ML estimates for materials that may not exist (not simulated directly).

CrNi2Pt2 (C2/m, no. 12)
functional: ML-r2SCAN meta-GGA
visible light transmission (VLT) through a 10 nm film: 15.0 %

GaAg4 (R-3m, no. 166)
functional: ML-r2SCAN meta-GGA
visible light transmission (VLT) through a 10 nm film: 35.1 %